A fitted model's guesses for known or invented materials (not first-principles results).

With ML-r2SCAN+rVV10, we obtain for amorphous Ge26Sn14Se60 (remark: a learned potential made the glass) a per-atom formation energy of -0.24 eV/atom.
With ML-r2SCAN+rVV10, we obtain for amorphous Sn38Zn23In20Si19 oxide (remark: a learned potential made the glass) a per-atom formation energy of -1.97 eV/atom.